Surrogate-model predictions

At the ML-estimated r2SCAN+rVV10 level, Pm-3m Fe4N(110) on Im-3m Li(110) shows an ideal work of separation (W$_{sep}$) of 2.04 J/m2.